These calculated values have been blurred a little, so none is exact.

Our approximate HSE06 estimate of the segregation energy (from the interior of Ge) for an interfacial N_Ge or N_Si defect in the Ge/Si(001) heterostructure (impurity sheet density 1.69×10¹⁴ cm⁻²) (remark: another sort of site lies lower) is -0.61 eV.
Next is In in place of Ge or Si at the interface of Ge on Si(111) (1.95×10¹⁴ per cm²), where approximate r2SCAN puts the segregation energy (from the interior of Si) at about -0.42 eV.
For the segregation energy (from the interior of Si0.75Ge0.25) of Na in an interfacial interstitial site of the Si-on-Si0.75Ge0.25(001) heterostructure (impurity sheet density 1.66×10¹⁴ cm⁻²) (remark: the alloy is an ordered stand-in), approximate HSE06 yields about 0.0 eV.
When selenium replacing germanium or silicon at the interface between the Ge layer and the Si0.25Ge0.75(001) substrate (impurity sheet density 1.59×10¹⁴ cm⁻²) (remark: the alloy is an ordered stand-in) is treated with approximate HSE06, the segregation energy (from the interior of Si0.25Ge0.75) is 0.0 eV.
When the Si0.5Ge0.5/Si(001) heterojunction with Ga on an interfacial Ge or Si site (impurity sheet density 1.69×10¹⁴ cm⁻²) (remark: the alloy is an ordered stand-in) is treated with approximate HSE06, the segregation energy (from the interior of Si) is about -0.30 eV.
We report the approximate r2SCAN segregation energy (from the interior of Si) for Br_i at the Si0.5Ge0.5/Si(111) heterointerface (impurity sheet density 0.65×10¹⁴ cm⁻²) (remark: another sort of site lies lower; the alloy is an ordered stand-in) as -0.3 eV.
Question: For O as an interstitial at the interface of GaAs on Ge(001) (1.55×10¹⁴ per cm²) (remark: a nearly equal site gives another shift), what is the segregation energy (from the interior of Ge) in approximate HSE06? Answer: -0.06 eV.
The entry for B in place of Al or Ga at the interface of Al0.25Ga0.75As on GaAs(001) (1.56×10¹⁴ per cm²) records the approximate HSE06 segregation energy (from the interior of Al0.25Ga0.75As) as about 0.07 eV.
System: the In0.25Ga0.75As/GaAs(001) heterojunction with an interfacial O_As defect (impurity sheet density 1.56×10¹⁴ cm⁻²); functional: approximate HSE06; segregation energy (from the interior of In0.25Ga0.75As): about -0.06 eV.
Method: approximate HSE06; property: segregation energy (from the interior of GaN); structure: the In0.25Ga0.75N/GaN(0001) heterojunction with an interfacial As_N defect (impurity sheet density 2.85×10¹⁴ cm⁻²); value: about -0.51 eV.
Note that the approximate r2SCAN segregation energy (from the interior of In0.25Ga0.75As) for B substituting for Ga or In at the In0.25Ga0.75As/GaAs(001) interface (impurity sheet density 0.78×10¹⁴ cm⁻²) is about 0.10 eV.
The predicted segregation energy (from the interior of Ge) for sulfur replacing germanium or silicon at the interface between the Ge layer and the Si0.25Ge0.75(001) substrate (impurity sheet density 1.59×10¹⁴ cm⁻²) (remark: the alloy is an ordered stand-in), using approximate HSE06, is about -0.19 eV.
